Estimates from a network trained on simulations for known or invented materials (not simulated directly)

With ML-GW (G₀W₀@r²SCAN), we obtain for YV3O9 (yttrium vanadium oxide) in #11 an estimated least direct gap with spin-orbit coupling of 4.6 eV. With ML-HSE06, we obtain for Rb3YNb2O8 (rubidium yttrium niobium oxide) in #164 an estimated least direct gap with spin-orbit coupling of 5.9 eV. With ML-HSE06, we obtain for KBiNiO4 in Imma an estimated least direct gap with spin-orbit coupling of 2.1 eV. Calculations on MgSnSe2 (magnesium tin selenide) in #160 with ML-HSE06 yield an estimated least direct gap with spin-orbit coupling of 1.7 eV. Calculations on Li2Al2SSe3 in C2 with ML-HSE06 yield an estimated least direct gap with spin-orbit coupling of 4.0 eV. With ML-GW (G₀W₀@r²SCAN), we obtain for Pt15Sc16RuO56 (platinum scandium ruthenium oxide) in #166 an estimated least direct gap with spin-orbit coupling of 1.9 eV. With ML-HSE06, we obtain for Br2CaCsI in #140 an estimated least direct gap with spin-orbit coupling of 5.2 eV. With ML-HSE06, we obtain for ordered Cs2La2Hf0.5Zr0.5Se6 in #12 an estimated least direct gap with spin-orbit coupling of 2.4 eV. With ML-HSE06, we obtain for the Cs-Ca-Yb-Bi compound Cs2CaYbBi2 in #115 an estimated least direct gap with spin-orbit coupling of 0.9 eV. Calculations on C9H12N2O3 in #2 with ML-r²SCAN+rVV10 yield an estimated least direct gap with spin-orbit coupling of 3.1 eV. Calculations on YSnTaO6 (yttrium tin tantalum oxide) in #163 with ML-r2SCAN yield an estimated least direct gap with spin-orbit coupling of 4.1 eV. With ML-r²SCAN+rVV10, we obtain for Cs2LiLaBr6 (cesium lithium lanthanum bromide) in #225 an estimated least direct gap with spin-orbit coupling of 4.2 eV. With ML-HSE06, we obtain for Al4GeSb2Se in #121 an estimated least direct gap with spin-orbit coupling of 1.4 eV. Calculations on Cs2MgTiSe4 (cesium magnesium titanium selenide) in #70 with ML-r²SCAN+rVV10 yield an estimated least direct gap with spin-orbit coupling of 2.3 eV. Calculations on C20H18F8Br2N4O2 in #2 with ML-r²SCAN+rVV10 yield an estimated least direct gap with spin-orbit coupling of 3.8 eV. With ML-r²SCAN+rVV10, we obtain for Br6Cs2RbSb in #225 an estimated least direct gap with spin-orbit coupling of 3.0 eV. Calculations on Ba2Se4Si in #40 with ML-r²SCAN+rVV10 yield an estimated least direct gap with spin-orbit coupling of 2.8 eV. With ML-GW (G₀W₀@r²SCAN), we obtain for Sr-hardystonite (O7Si2Sr2Zn) an estimated least direct gap with spin-orbit coupling of 7.5 eV. With ML-r²SCAN+rVV10, we obtain for BaAg2GeSe2S2 in C2 an estimated least direct gap with spin-orbit coupling of 0.8 eV. Calculations on B9HgLi2S9 in #2 with ML-HSE06 yield an estimated least direct gap with spin-orbit coupling of 3.0 eV. With ML-r²SCAN+rVV10, we obtain for Br2ClFrITl in #1 an estimated least direct gap with spin-orbit coupling of 1.7 eV. With ML-HSE06, we obtain for NaErZnBr6 (sodium erbium zinc bromide) in #163 (remark: 4f levels left out) an estimated least direct gap with spin-orbit coupling of 4.7 eV. With ML-r2SCAN, we obtain for AsCaO5Sb in #19 an estimated least direct gap with spin-orbit coupling of 3.9 eV. With ML-GW (G₀W₀@r²SCAN), we obtain for Ga4GeSSb2 in #121 an estimated least direct gap with spin-orbit coupling of 0.7 eV. Calculations on Cs5LaMo4O16 (cesium lanthanum molybdenum oxide) in #15 with ML-HSE06 yield an estimated least direct gap with spin-orbit coupling of 5.5 eV. Calculations on C11H12N2O2 in P21 with ML-HSE06 yield an estimated least direct gap with spin-orbit coupling of 4.2 eV. With ML-r2SCAN, we obtain for Se3Si2 in #2 an estimated least direct gap with spin-orbit coupling of 2.4 eV. Calculations on HfP5Rb3Se25 in #73 with ML-HSE06 yield an estimated least direct gap with spin-orbit coupling of 2.2 eV. With ML-HSE06, we obtain for BrK3O in #194 an estimated least direct gap with spin-orbit coupling of 2.3 eV. With ML-HSE06, we obtain for B7Te10 in #155 an estimated least direct gap with spin-orbit coupling of 1.5 eV. With ML-HSE06, we obtain for CdBi2Ta2O9 (cadmium bismuth tantalum oxide) in #29 an estimated least direct gap with spin-orbit coupling of 3.9 eV. With ML-r²SCAN+rVV10, we obtain for Rb2SCl2F4 in I4/mmm an estimated least direct gap with spin-orbit coupling of 3.0 eV.